Machine-learning estimates (not calculations).

Q: What does ML-r²SCAN+rVV10 give for the orthorhombic InGaN$_{2}$(010) [wurtzite (10-10)]/palmierite-type Ba$_{3}$V$_{2}$O$_{8}$(01-12) interface?
A: The shortest nearest-neighbor distance across the interface is 2.1 Å.

Q: What does ML-r²SCAN+rVV10 give for the orthorhombic TcP$_{3}$(100)/trigonal HfS$_{2}$(0001) interface?
A: The shortest nearest-neighbor distance across the interface is 2.9 Å.

Q: What does ML-r²SCAN+rVV10 give for P-3m1 PtTe2(0001) on P63/mmc Zn(0001)?
A: The shortest nearest-neighbor distance across the interface is 2.8 Å.

Q: What does ML-r²SCAN+rVV10 give for the tetragonal InGaP$_{2}$(100) [zincblende (110)]/monoclinic Nb$_{2}$O$_{5}$(100) interface?
A: The shortest nearest-neighbor distance across the interface is 2.0 Å.

Task: estimate the ML-r²SCAN+rVV10 result for the tetragonal SnO$_{2}$(100)/delafossite CuCrO$_{2}$(1-102) interface.
Answer: shortest nearest-neighbor distance across the interface 1.9 Å

Task: estimate the ML-r²SCAN+rVV10 result for the β-K$_{2}$SO$_{4}$(100)/monoclinic InTaO$_{4}$(010) interface.
Answer: shortest nearest-neighbor distance across the interface 2.3 Å

Q: What does ML-r²SCAN+rVV10 give for the cubic TiIr$_{3}$(110)/tetragonal Ba$_{2}$TiSi$_{2}$O$_{8}$(110) interface?
A: The shortest nearest-neighbor distance across the interface is 1.9 Å.

Task: estimate the ML-r²SCAN+rVV10 result for the rutile RuO$_{2}$(100)/rhombohedral RbLuS$_{2}$(10-14) interface.
Answer: shortest nearest-neighbor distance across the interface 2.1 Å

Task: estimate the ML-r²SCAN+rVV10 result for R-3m CuRhO2(10-11) on Fd-3m Ge(100).
Answer: shortest nearest-neighbor distance across the interface 1.9 Å

Q: What does ML-r²SCAN+rVV10 give for the bcc Cr(100)/rhombohedral Bi$_{2}$Te$_{3}$(0001) interface?
A: The shortest nearest-neighbor distance across the interface is 2.7 Å.

Task: estimate the ML-r²SCAN+rVV10 result for I41/amd Mg2NF(001) on Pbcn MgNb2O6(110).
Answer: shortest nearest-neighbor distance across the interface 1.9 Å

Q: What does ML-r²SCAN+rVV10 give for the antifluorite Ir$_{2}$P(110)/cubic MgPd(110) interface?
A: The shortest nearest-neighbor distance across the interface is 2.5 Å.